Surrogate-model predictions

Within ML-estimated hybrid DFT (HSE06), a defect pair of Zr replacing Ga and C replacing N in wurtzite gallium nitride is found to have an association energy (neutral pair from neutral constituents, positive = bound) of 2.91 eV.

A defect pair of F at an interstitial site and S replacing O in IGZO (P2/m) (chemically ordered alloy) was studied in ML-estimated hybrid DFT (HSE06), where its association energy (S(O)^{+2} + F(i)^{+1} ⇌ (S(O)-F(i))^{+3}, positive = bound) equals 2.52 eV.

Within ML-hybrid DFT (HSE06), a defect pair of N at an interstitial site and B replacing Si in 4H-silicon carbide (P6_3mc) is found to have an association energy (B(Si)^{-1} + N(i)^{0} ⇌ (B(Si)-N(i))^{-1}, positive = bound) of 1.17 eV.

Within ML-estimated hybrid DFT (HSE06), Sc on Si's site next to Zn on Si's site in α-quartz SiO2 (P3221) is found to have an association energy (Sc(Si)^{0} + Zn(Si)^{+1} ⇌ (Sc(Si)-Zn(Si))^{+1}, positive = bound) of 1.48 eV.

A defect pair of Co at an interstitial site and Ta replacing Hf in monoclinic hafnium oxide was studied in ML-estimated hybrid DFT (HSE06), where its association energy (Ta(Hf)^{+1} + Co(i)^{+1} ⇌ (Ta(Hf)-Co(i))^{+2}, positive = bound) equals -0.13 eV.

Within ML-estimated hybrid DFT (HSE06), a defect pair of F at an interstitial site and Fe replacing Ga in β-gallium oxide is found to have an association energy (neutral pair from neutral constituents, positive = bound) of 0.28 eV.

A defect pair of C at an interstitial site and Fe replacing Al in w-aluminum nitride was studied in ML-hybrid DFT (HSE06), where its association energy (neutral pair from neutral constituents, positive = bound) equals 1.06 eV.

Within ML-hybrid DFT (HSE06), a defect pair of a Ti substitutional and a N substitutional in diamond cubic silicon (Fd-3m) is found to have an association energy (N(Si)^{-1} + Ti(Si)^{0} ⇌ (N(Si)-Ti(Si))^{-1}, positive = bound) of 1.17 eV.

A defect pair of Ta replacing B and As replacing B in c-boron nitride was studied in ML-predicted hybrid DFT (HSE06), where its association energy (As(B)^{0} + Ta(B)^{0} ⇌ (As(B)-Ta(B))^{0}, positive = bound) equals 1.44 eV.

A defect pair of Mg replacing Sc and Ge replacing Sc in C-type scandium oxide was studied in ML-estimated hybrid DFT (HSE06), where its association energy (Fermi energy at mid-gap, positive = bound) equals 0.38 eV.

Within ML-hybrid DFT (HSE06), a defect pair of Y replacing Zn and P replacing Zn in sphalerite zinc selenide is found to have an association energy (neutral pair from neutral constituents, positive = bound) of 1.38 eV.

A defect pair of Cr at an interstitial site and Be replacing Al in theta-alumina was studied in ML-predicted hybrid DFT (HSE06), where its association energy (Be(Al)^{0} + Cr(i)^{+2} ⇌ (Be(Al)-Cr(i))^{+2}, positive = bound) equals 2.39 eV.